Machine-learning estimates, not calculations

ML-estimated r2SCAN+rVV10 predicts that the tetragonal CoGa3 (001)/tetragonal CuAu (110) interface has a work per unit area to separate the interface into two free surfaces of 2.68 J/m^2. ML-estimated r2SCAN+rVV10 gives the cubic LaPd3 (110)/orthorhombic Pd3S (001) interface a work per unit area to separate the interface into two free surfaces of 3.15 J/m^2. ML-estimated r2SCAN+rVV10 predicts that the cubic Ir (111)/hexagonal Sm (0001) interface has a work per unit area to separate the interface into two free surfaces of 4.39 J/m^2. ML-estimated r2SCAN+rVV10 gives the δ-NbN (100)/tetragonal CoSn2 (101) interface a work per unit area to separate the interface into two free surfaces of 1.42 J/m^2. ML-estimated r2SCAN+rVV10 predicts that the α-V3S (100)/monoclinic ZnWO4 (010) interface (remark: this method failed a lab check: work of separation) has a work per unit area to separate the interface into two free surfaces of 2.04 J/m^2. ML-estimated r2SCAN+rVV10 gives the monoclinic TaON (100)/orthorhombic CaSO4 (010) interface a work per unit area to separate the interface into two free surfaces of 1.04 J/m^2. ML-estimated r2SCAN+rVV10 gives Cmmm Nb5B6(010) on Fm-3m YSe(100) a work per unit area to separate the interface into two free surfaces of 2.03 J/m^2. ML-estimated r2SCAN+rVV10 gives the hexagonal NbAu2 (10-11)/tetragonal AgAlSe2 (110) interface (remark: this method failed a lab check: work of separation) a work per unit area to separate the interface into two free surfaces of 1.52 J/m^2. ML-estimated r2SCAN+rVV10 predicts that the antifluorite Rh2P (110)/tetragonal TiAl3 (001) interface has a work per unit area to separate the interface into two free surfaces of 3.85 J/m^2. ML-estimated r2SCAN+rVV10 predicts that Pm-3m LaCd(100) on Fm-3m Ca(100) has a work per unit area to separate the interface into two free surfaces of 1.73 J/m^2. ML-estimated r2SCAN+rVV10 gives the orthorhombic HfSi (001)/cubic Co2MnSi (111) interface a work per unit area to separate the interface into two free surfaces of 4.54 J/m^2. ML-estimated r2SCAN+rVV10 predicts that RuAl(110) on SrVO3(110) (cubic perovskite structure) (remark: this method has passed no lab check, and failed one on pairs that react) has a reversible work per unit area to separate the interface into two free surfaces of 1.8 J/m^2. ML-estimated r2SCAN+rVV10 predicts that Cmcm NbB(010) on P63/mmc Hf(10-11) has a work per unit area to separate the interface into two free surfaces of 4.63 J/m^2. ML-estimated r2SCAN+rVV10 gives the cubic ScAl3 (110)/trigonal ZrTe2 (0001) interface a work per unit area to separate the interface into two free surfaces of 0.94 J/m^2. ML-estimated r2SCAN+rVV10 gives the γ′-Cu3Al (021)/rhombohedral Pt2Te3 (0001) interface a work per unit area to separate the interface into two free surfaces of 1.03 J/m^2. ML-estimated r2SCAN+rVV10 predicts that the cubic BaNbO3 (100)/monoclinic ZrTe3 (001) interface has a work per unit area to separate the interface into two free surfaces of 1.38 J/m^2. ML-estimated r2SCAN+rVV10 predicts that the hexagonal Hf2S (0001)/AlB2-type YSi2 (10-10) interface has a work per unit area to separate the interface into two free surfaces of 3.63 J/m^2. ML-estimated r2SCAN+rVV10 gives the cubic CsH (100)/orthorhombic antiperovskite Sr3SiO (010) interface a work per unit area to separate the interface into two free surfaces of 0.63 J/m^2. ML-estimated r2SCAN+rVV10 predicts that Cmcm CrB(111) on Fd-3m Si(110) (remark: this method failed a lab check: work of separation) has a work per unit area to separate the interface into two free surfaces of 2.98 J/m^2. ML-estimated r2SCAN+rVV10 gives the hexagonal Cr2AlC (10-10)/half-Heusler HoNiSb (110) interface (remark: this method failed a lab check: work of separation) a work per unit area to separate the interface into two free surfaces of 1.88 J/m^2. ML-estimated r2SCAN+rVV10 gives the C15 ZrW2 (110)/rock-salt LiI (110) interface (remark: this method failed a lab check: work of separation) a work per unit area to separate the interface into two free surfaces of 1.03 J/m^2. ML-estimated r2SCAN+rVV10 predicts that the hexagonal ScB2 (10-11)/hexagonal InN (10-10) interface (remark: this method failed a lab check: work of separation) has a work per unit area to separate the interface into two free surfaces of 2.43 J/m^2. ML-estimated r2SCAN+rVV10 predicts that the cubic V3Si (100)/cubic CdTe (100) interface (remark: this method failed a lab check: work of separation) has a work per unit area to separate the interface into two free surfaces of 1.99 J/m^2. ML-estimated r2SCAN+rVV10 gives the cubic CaSe (100)/cubic ZnSe (110) interface a work per unit area to separate the interface into two free surfaces of 0.29 J/m^2.